Estimated by a model fitted to DFT

Compound; Symmetry; System; Method; Remark; Result
rock-salt MgO; -; complex of a Na_Mg substitution and a manganese interstitial; estimated HSE06; -; energy gain upon Na_Mg(-1) + Mn_i(+4) → Na_Mg–Mn_i(+3) 1.99 eV
o-HfO2; Pca21; P on Hf's site next to Zr on Hf's site; ML-HSE06; -; binding energy (Fermi level at mid-gap) 0.07 eV
GaAs; F-43m; Cr in interstitial configuration with charge +2, zinc-blende; ML-predicted HSE06; -; activation energy for migration 0.76 eV
TiN; Fm-3m; Cr migration by the vacancy mechanism, rock-salt, on N's site, paired with a vacancy of N; ML-r2SCAN; -; activation energy for migration 3.76 eV
2H-MoS2; P63/mmc; F on S's site next to Mg on Mo's site; ML-predicted HSE06; shallow levels aren't counted; -1/-2 level relative to the VBM 0.79 eV
θ-Al2O3; C2/m; Zr-on-Al substitution and one Ca atom in place of a host Al atom side by side; ML-HSE06; -; binding energy of the pair in charge state +1 0.28 eV
C; Fd-3m; one Ag atom in place of a host C atom with a single As atom replacing C as its nearest neighbour; ML-estimated HSE06; shallow levels aren't counted; -1/-2 level, VBM-referenced 4.06 eV
α-GaN; -; complex of substitutional Sn on the Ga sublattice and a F_i interstitial; ML-estimated HSE06; -; binding energy for all-neutral constituents 3.14 eV
hexagonal La2O3; -; B on La's site next to Ge on La's site; surrogate HSE06; -; binding energy (positive if they attract) (B_La(0) + Ge_La(-3) → B_La–Ge_La(-3)) 0.72 eV
zircon-type HfSiO4; -; Al_Hf-Al_Si complex; ML-HSE06; shallow levels aren't counted; location of ε(-1/-2) above the valence band edge 1.4 eV
SiC; P63mc; mobile interstitial Ti in charge state +4, 4H; ML-predicted r2SCAN; -; migration enthalpy 2.59 eV
monoclinic ZrO2; -; Fe_Zr-Zn_Zr complex; estimated HSE06; shallow levels aren't counted; transition level above valence band (+3/+2) 0.02 eV
zircon-type ZrSiO4; -; complex of lanthanum at a zirconium site and a vacancy on the oxygen site; ML-predicted HSE06; -; energy gain upon La_Zr(-1) + v_O(+2) → La_Zr–v_O(+1) 1.19 eV
Ga2O3; C2/m; mobile interstitial Hf with charge +2, β-phase; estimated r2SCAN; -; migration energy 1.8 eV
zinc-blende ZnSe; F-43m; H_i interstitial beside sulfur on the selenium site; ML-predicted HSE06; -; charge-conserving binding energy for S_Se(0) + H_i(-1) → S_Se–H_i(-1) 0.29 eV
wurtzite ZnO; -; Na_Zn-Se_O complex; ML-HSE06; shallow levels aren't counted; transition level above valence band (+1/0) 0.86 eV
crystalline InGaZnO4, with Ga and Zn ordered in rows; -; nearest-neighbour configuration of the Cd-on-Ga substitution and a vacancy on the Ga sublattice; ML-HSE06; -; binding energy (attraction positive) for Cd_Ga(-1) + v_Ga(-3) → Cd_Ga–v_Ga(-4) -1.05 eV
zinc-blende GaSb; -; -4 state of Ca_Ga with a neighbouring V_Ga; ML-HSE06; -; rate-limiting migration barrier 2.37 eV
2H-WSe2; -; Ca_W-Mn_i pair; ML-predicted HSE06; -; fixed-charge binding energy (q = -2) 2.03 eV
zinc-blende BN; -; P on N's site next to Sb on B's site; surrogate HSE06; shallow levels aren't counted; 0/-1 level relative to the VBM 5.52 eV
zinc-blende AlAs; -; Ba on Al's site next to C on As's site; estimated HSE06; -; reaction energy gain for Ba_Al(+1) + C_As(-1) → Ba_Al–C_As(0) 0.91 eV
bixbyite In2O3; Ia-3; nearest-neighbor pair of a F_O substitution and a Ca_In substitution; surrogate HSE06; -; binding energy with the Fermi level at mid-gap 0.73 eV
hcp Co; -; C on the Co site paired with a Co vacancy; ML-r2SCAN; -; long-range migration barrier 0.92 eV
Hf0.5Zr0.5O2 in hafnia's polar orthorhombic form, with Hf and Zr in alternate (001) planes; -; K_Zr-O_i pair; surrogate HSE06; -; defect-pair binding energy for K_Zr(0) + O_i(+2) → K_Zr–O_i(+2) 1.46 eV